Properties predicted by machine learning (not first-principles results):

Mn3Zn5CoCu in R-3 | ML-r²SCAN | N(E_F): 0.376 per eV per atom
Ba₅Pd₂Al in I4/mcm | ML-r²SCAN | N(E_F): 0.637 per eV per atom
Sr2Mg6Cu3 in P-62m | ML-r²SCAN | N(E_F): 0.517 per eV per atom
La₃HfSb₄ in Cmmm | ML-r2SCAN+rVV10 | N(E_F): 0.297 per eV per atom
LaSm₂Co in Pnma | ML-r²SCAN | N(E_F): 0.91 per eV per atom
SrNiAl₄ in Cmcm | ML-r²SCAN | N(E_F): 0.319 per eV per atom
AuSn₁₅Te₁₆ in R3m | ML-r2SCAN+rVV10 | N(E_F): 0.254 per eV per atom
VAg6Ge3Pt6 in Pmmn | ML-r²SCAN | N(E_F): 0.333 per eV per atom